Estimates for ideal, clean interfaces

With ML-estimated r2SCAN+rVV10, we obtain for MnPt(101) on GaPO₄(0001) (remark: this method failed a lab check: work of separation) a work of separation of 1.8 J/m².
Calculations on YPtSb(110) on cubic LaAlO₃(110) with ML-estimated r2SCAN+rVV10 yield a work of separation of 1.5 J/m².
Calculations on DyH₂(110) on TiB₂(101̄1) with ML-estimated r2SCAN+rVV10 yield a work of separation of 2.1 J/m².
Calculations on Fm-3m Al(100) on R-3 CaSnF6(11-20) with ML-estimated r2SCAN+rVV10 (remark: this method failed a lab check: work of separation) yield a work of separation of 1.6 J/m².
Calculations on Ni₃Si(110) on Pt₂Si(112) with ML-estimated r2SCAN+rVV10 yield a work of separation of 3.7 J/m².
With ML-estimated r2SCAN+rVV10, we obtain for FeNi(100) on InSb(110) (remark: this method failed a lab check: work of separation) a work of separation of 1.9 J/m².
With ML-estimated r2SCAN+rVV10, we obtain for MgIn₂S₄(100) on K₂S(110) a work of separation of 0.6 J/m².
With ML-estimated r2SCAN+rVV10, we obtain for Nb(110) deposited on LiGaO₂(010) (remark: this method failed a lab check: a work of adhesion's change between two substrates) a work of separation of 2.5 J/m².
With ML-estimated r2SCAN+rVV10, we obtain for V₃B₄(001) on Nb₄N₅(001) a work of separation of 5.7 J/m².
With ML-estimated r2SCAN+rVV10, we obtain for Ta₂C(0001) on Zr₂Se(010) a work of separation of 3.6 J/m².
Calculations on InP(100) on SrSnO₃(101) with ML-estimated r2SCAN+rVV10 yield a work of separation of 1.4 J/m².
Calculations on ZrRu(100) on ZrW₂(110) with ML-estimated r2SCAN+rVV10 yield a work of separation of 5.7 J/m².
Calculations on Ta₅B₆(010) on Ba₂PCl(101̄4) with ML-estimated r2SCAN+rVV10 (remark: this method failed a lab check: work of separation) yield a work of separation of 2 J/m².
Calculations on Mo(110) on TeO2(101) (paratellurite structure) with ML-estimated r2SCAN+rVV10 (remark: this method failed a lab check: a work of adhesion's change between two substrates) yield a work of separation of 3 J/m².
Calculations on SiTe₂(0001) on ZnSnF₆(011̄2) with ML-estimated r2SCAN+rVV10 (remark: this method failed a lab check: work of separation) yield a work of separation of 0.2 J/m².
Calculations on Ni₃Sn₄(001) on LaMg(100) with ML-estimated r2SCAN+rVV10 yield a work of separation of 2.3 J/m².
Calculations on CuAu₃(110) on tetragonal PbTiO₃(100) with ML-estimated r2SCAN+rVV10 (remark: this method failed a lab check: work of separation) yield a work of separation of 1.1 J/m².
With ML-estimated r2SCAN+rVV10, we obtain for IrSi(101) on BaCO₃(001) (remark: this method failed a lab check: work of separation) a work of separation of 0.5 J/m².
With ML-estimated r2SCAN+rVV10, we obtain for Al3Sc(111) on Ti2N(101) (anti-rutile structure) (remark: this method has passed no lab check, and failed one on pairs that react) a work of separation of 3 J/m².
With ML-estimated r2SCAN+rVV10, we obtain for Ir(110) on V₂AlC(0001) a work of separation of 6.2 J/m².
Calculations on Mo₃Al₂C(110) on Fe(110) with ML-estimated r2SCAN+rVV10 yield a work of separation of 4 J/m².
With ML-estimated r2SCAN+rVV10, we obtain for Rh(100) on CoSi₂(110) a work of separation of 4.8 J/m².
Calculations on P63/mmc K3P(10-10) on I41/amd TiO2(101) with ML-estimated r2SCAN+rVV10 yield a work of separation of 0.7 J/m².
With ML-estimated r2SCAN+rVV10, we obtain for Fd-3m LaNi2(100) on Pca21 HfO2(110) (remark: this method failed a lab check: work of separation) a work of separation of 2 J/m².
Calculations on Cr₅B₃(001) on HgF₂(110) with ML-estimated r2SCAN+rVV10 (remark: this method failed a lab check: work of separation) yield a work of separation of 4.4 J/m².
With ML-estimated r2SCAN+rVV10, we obtain for V₃Si(110) on K(110) a work of separation of 1.2 J/m².
With ML-estimated r2SCAN+rVV10, we obtain for PdAs₂(100) on CdO(100) (remark: this method failed a lab check: work of separation) a work of separation of 1 J/m².
Calculations on Ru(0001) on ScS(100) with ML-estimated r2SCAN+rVV10 yield a work of separation of 2.5 J/m².
Calculations on R-3 BaSnF6(10-10) on Pnna GeAsSe(001) with ML-estimated r2SCAN+rVV10 yield a work of separation of 0.2 J/m².
With ML-estimated r2SCAN+rVV10, we obtain for CuAl₂(101) on Ru₂Si(100) a work of separation of 4.6 J/m².
Calculations on Pnma Pt2Ge3(100) on F-43m BeS(110) with ML-estimated r2SCAN+rVV10 (remark: this method failed a lab check: work of separation) yield a work of separation of 0.8 J/m².
With ML-estimated r2SCAN+rVV10, we obtain for TiAl₃(101) on Pd₂Si(112̄1) a work of separation of 3.6 J/m².